A fitted model's guesses for possibly hypothetical materials:

When CoNi$_6$Cu in P4/mmm is calculated with ML-r²SCAN, the cohesive energy E$_c$ is 4.6 eV/atom.

When Hf$_2$ZrAg in Cmcm is calculated with ML-r²SCAN, the cohesive energy E$_c$ is 5.3 eV/atom.